# Output of a DFT surrogate for possibly hypothetical materials (not simulated directly)

Crystal & Symmetry & Functional & Result \\
\hline
monolayer gallium(II) sulfide in contact with copper(100) & - & ML-r2SCAN+rVV10 & unrelaxed work of adhesion 0.71 J/m^2 \\
Ho$_4$RhCd(100) surface & F-43m, No. 216 & ML-r2SCAN & E$_{ads}$(H) from r2SCAN -1.07 eV \\